Neural-network predictions:

Compound  Space group  Case  Method  Remark  Transition level above valence band (0/-1) [eV]
orthorhombic SnSrS$_{3}$  Pnma  substitutional Al on the Sn site ($\mathrm{Al_{Sn}}$)  ML-DD-RSH-CAM  further charges may be stable  0.44
Cu6Hg3As4S12  R3  Si on As's site  ML-DD-RSH-CAM  further charges may be stable  0.50
monoclinic BeSiAg$_{6}$SnSe$_{8}$  Cc  substitutional Sb on the Sn site ($\mathrm{Sb_{Sn}}$)  ML-r2SCAN with HSE06 band edges  further charges may be stable  0.91
MgO  Fm-3m  Cu on Mg's site  ML-HSE  further charges may be stable  3.75
Au2SiSe3  Cc  interstitial Si  ML-HSE  further charges may be stable  1.37
orthorhombic europium thioaluminate (EuAl$_{2}$S$_{4}$)  Cccm  S monovacancy ($\mathrm{V_{S}}$)  ML-HSE  further charges may be stable  2.72
layered hexagonal MoMgN$_{2}$  -  substitutional Li on the Mg site ($\mathrm{Li_{Mg}}$)  ML-DD-RSH-CAM  further charges may be stable  0.01
GeTeS  P21/c  F on S's site  ML-HSE  further charges may be stable  0.91
monoclinic Y$_{2}$OS$_{2}$  P2$_{1}$/c  substitutional Zr on the Y site ($\mathrm{Zr_{Y}}$)  ML-HSE  further charges may be stable  3.31
strontium beryllium palladium oxide (Sr₂BePdO₅)  Cmc2₁, orthorhombic  neodymium incorporated on the palladium sublattice  ML-r2SCAN with HSE06 band edges  further charges may be stable; 4f levels left out  0.49
monoclinic Al$_{2}$Ca$_{3}$P$_{4}$  C2/c  P self-interstitial ($\mathrm{P_{i}}$)  ML-r2SCAN with HSE06 band edges  further charges may be stable  0.78
rhombohedral ordered Ga$_{0.5}$Al$_{0.5}$As  R3m  substitutional Eu on the Ga site ($\mathrm{Eu_{Ga}}$)  ML-HSE  further charges may be stable  0.86
monoclinic Sn$_{3}$SiO$_{5}$  C2  substitutional N on the O site ($\mathrm{N_{O}}$)  ML-r2SCAN with HSE06 band edges  further charges may be stable  0.34
CeHg6As10P7  C2/c  As on P's site  ML-r2SCAN+rVV10 with HSE06 band edges  further charges may be stable  0.85
monoclinic sodium orthotantalate (Na$_{3}$TaO$_{4}$)  C2/c  O monovacancy ($\mathrm{V_{O}}$)  ML-HSE  further charges may be stable  5.61
monoclinic Ti$_{4}$Li$_{2}$O$_{9}$  C2/m  O monovacancy ($\mathrm{V_{O}}$)  ML-DD-RSH-CAM  further charges may be stable  5.29
triclinic NiPb$_{15}$S$_{48}$  P1  substitutional N on the S site ($\mathrm{N_{S}}$)  ML-r2SCAN with HSE06 band edges  further charges may be stable  0.69
HgZn2SeS2  Cmc21  Zn on Hg's site  ML-DD-RSH-CAM  further charges may be stable  2.60
Li6Sm(BO3)3  P6_3/mmc  V(Li) center  ML-HSE  further charges may be stable; 4f levels left out  0.68
orthorhombic C$_{2}$H$_{10}$N$_{2}$S$_{4}$W  P2$_{1}$2$_{1}$2$_{1}$  W-on-N antisite ($\mathrm{W_{N}}$)  ML-DD-RSH-CAM  further charges may be stable  3.27
hexagonal PtWSe$_{2}$S$_{2}$  P-6m2  S monovacancy ($\mathrm{V_{S}}$)  ML-HSE  further charges may be stable  0.95
tetragonal HgAg$_{2}$SiSe$_{4}$  I-4  Si-on-Se antisite ($\mathrm{Si_{Se}}$)  ML-HSE  further charges may be stable  0.91
YScO3  Pnma  Ni on Sc's site  ML-r2SCAN with HSE06 band edges  further charges may be stable  1.77
ordered RbLiHg₀.₅Cd₀.₅S₂  P4̄m2  Rb-on-Li antisite  ML-r2SCAN+rVV10 with HSE06 band edges  further charges may be stable  2.74
orthorhombic Ga$_{4}$LaNaS$_{8}$  Fddd  substitutional Mg on the Ga site ($\mathrm{Mg_{Ga}}$)  ML-HSE  further charges may be stable  0.48
tetragonal Sn$_{2}$RuNiNb$_{2}$  I-42d  substitutional Sb on the Sn site ($\mathrm{Sb_{Sn}}$)  ML-HSE  further charges may be stable  0.87
orthorhombic AlZnON  Pmc2$_{1}$  substitutional Mg on the Al site ($\mathrm{Mg_{Al}}$)  ML-HSE  further charges may be stable  0.77
InF3  Cmcm  interstitial H  ML-HSE  further charges may be stable  5.91
Ca2SiO4  P-3m1  Ge on Si's site  ML-HSE  further charges may be stable  5.15
trigonal Hg$_{2}$Na$_{14}$O$_{9}$  P-3  O self-interstitial ($\mathrm{O_{i}}$)  ML-r2SCAN with HSE06 band edges  further charges may be stable  2.04
Cu2AlBS4  I-4  N on S's site  ML-HSE  further charges may be stable  0.53
monoclinic FeCa$_{8}$Ge$_{3}$Se$_{12}$  C2  Ca monovacancy ($\mathrm{V_{Ca}}$)  ML-HSE  further charges may be stable  0.41